Dy2MnGa6O13 (space group Pm) / ML-r2SCAN+U and HSE06 / low-frequency dielectric constant: 12.6